# Surrogate-model predictions (not simulated directly)

Within ML-r2SCAN+rVV10, amorphous Si60Hf20Na20 oxide (remark: a learned potential made the glass) is found to have an E_form of -3.0 eV atom⁻¹. the YAs/Ga2AsP(001) interface was studied in ML-r2SCAN, where its γ_int equals 0.8 J/m^2.